Values estimated by a neural network for materials that may not exist

Formula & Space group & Functional & Plasmonic FOM (−Re ε/Im ε) at 633 nm \\
\hline
LaPd$_2$Ni & Pnma & ML-r²SCAN & 0.0 \\
Sr$_4$Pd$_6$RuRh & P6$_3$/mmc & ML-r²SCAN & 0.1 \\
Zr$_3$V$_2$Cu$_6$Ge$_7$ & R3m & ML-r²SCAN & 0.0 \\
Sr6CP5 & C2/m & ML-r²SCAN & 0.0 \\
La2MgIr3Al4 & P-4m2 & ML-r²SCAN & 0.2 \\
Y8Ir3Pt9Rh8 & Pmmm & ML-r²SCAN & 0.3 \\
LaNi$_3$Cu$_9$ & C2/m & ML-r²SCAN & 0.3 \\
MgZrPt$_2$Li$_2$ & P-3m1 & ML-r²SCAN & 0.2 \\
Ti$_3$Ir$_2$Zn & P-3m1 & ML-r²SCAN & 0.1 \\
Zr$_6$Sn$_{12}$O & R-3m & ML-r²SCAN & 0.0 \\
Ca$_4$Al$_4$In$_4$Ga$_3$Ag$_2$Pt$_3$ & Pmm2 & ML-r²SCAN & 0.1 \\
SrMgAuIn & F-43m & ML-r²SCAN & 1.3 \\
Ir$_2$Au$_4$Nb$_3$ & Cmce & ML-r²SCAN & 0.1 \\
In$_3$IrO & Cmcm & ML-r²SCAN & 0.0 \\
Bi$_{5}$AlY$_{8}$Sr & #12 & ML-r²SCAN & 0.0 \\
CeNi$_4$Ga & Cmmm & ML-r²SCAN & 0.3 \\
Ba$_5$Ge$_{10}$Ir$_6$Rh$_9$ & P6/mmm & ML-r²SCAN & 0.0 \\
WCrB & Pmma & ML-r²SCAN & 0.0 \\
Sc2ZrPt3 & Cmmm & ML-r²SCAN & 0.8 \\
Sr$_9$Mg$_{16}$Al$_8$Ni$_9$ & P312 & ML-r²SCAN & 0.4 \\
PdTiNb$_2$ & F-43m & ML-r²SCAN & 0.4 \\
Ba$_2$Cu$_5$Rh$_4$ & Fmmm & ML-r²SCAN & 0.2 \\
Ca6PdPt2 & P-31m & ML-r²SCAN & 0.8 \\
Ca$_2$Au$_3$ZnMn$_4$ & P-4m2 & ML-r²SCAN & 0.4 \\
Sr$_3$Ga$_8$Si$_3$ & Immm & ML-r²SCAN & 0.2 \\
Y$_2$GeTe & R3m & ML-r²SCAN & 0.0 \\
Ti$_5$Cu$_3$Ir$_4$Pd$_7$Rh$_3$ & P4/mmm & ML-r²SCAN & 0.0 \\
La$_{15}$Y$_5$As$_{12}$ & P4$_2$/mcm & ML-r²SCAN & 0.0 \\
MgSe$_2$Al$_6$ & P6/mmm & ML-r²SCAN & 0.5 \\
Mn$_9$Sn$_2$Te & P4/mmm & ML-r²SCAN & 0.1 \\
In$_3$Ag$_4$Al$_7$ & Pmm2 & ML-r²SCAN & 1.2 \\
CeAlIn$_5$PtRh$_2$ & P1 & ML-r²SCAN & 0.1 \\